Task: estimate the ML-r2SCAN result for Ba8MnZr2 in C2/m.
Answer: spin polarization P at the Fermi energy -1 %

Q: What does ML-r2SCAN give for Ba2Ca2N3 (barium calcium nitride) in No. 12?
A: The RMS Fermi velocity is 1.64 ×10⁵ m/s.

Task: estimate the ML-DD-r2SCANH with spin-orbit coupling result for MgWSiO6 in No. 7.
Answer: DD-r²SCANH Eg(min. direct) − Eg(fundamental) 0.046 eV

Task: estimate the ML-r2SCAN shifted to the HSE06 gap result for CsAg3F6 in P21/c.
Answer: Vd 4.45

Q: What does ML-r2SCAN give for Sr3HfF10 (strontium hafnium fluoride) in No. 63?
A: The n-type DOS effective mass is 7.1 m_e.

Task: estimate the ML-r2SCAN result for LaAuOS in No. 4.
Answer: estimated minimum vertical gap between the valence and conduction bands 2.45 eV

Task: estimate the ML-r2SCAN result for the Ag-Au compound Ag2Au5 in No. 15.
Answer: reflectance at the local minimum of the reflection spectrum 34.3 %

Task: estimate the ML-r2SCAN+rVV10 result for rhombohedral Ti2O3(0001) covered by MAX-phase Ti2AlN(0001).
Answer: contact potential 1.19 eV

Task: estimate the ML-HSE06 result for the (100) surface plane of CsNbAl2O6 (cesium niobium aluminum oxide) in No. 31 (from the bulk band edges).
Answer: electron affinity 1.14 eV

Task: estimate the ML-r2SCAN and r2SCAN+rVV10 result for ScAs3Se6 in No. 11.
Answer: ωLO,max 283 1/cm

Q: What does ML-r2SCAN+U give for Ti(SO3)2 in P21/c?
A: The single-crystal elastic constant C44 is 34.7 GPa.

Q: What does ML-r2SCAN give for the Fe-Zn-Cr compound FeZnCr in No. 31?
A: The single-crystal elastic constant C66 is 80.2 GPa.